formula	symmetry	method	formation enthalpy [eV atom⁻¹]
Fe2Ge3N6Sr	Cm	ML-DFT (r2SCAN)	-0.31
Mg2Nb6Ga	R-3m	ML-DFT (r2SCAN)	0.02